Estimated by a model fitted to DFT

[ML-estimated r²SCAN+rVV10] hexagonal SrIn2P2(0001)/cubic BeTe(111)B: ideal work of separation = 0.88 J/m2
[ML-estimated r²SCAN+rVV10] hexagonal Be(0001)/hexagonal ZnO(0001)A (remark: this method failed a lab check: work of separation): ideal work of separation = 2.56 J/m2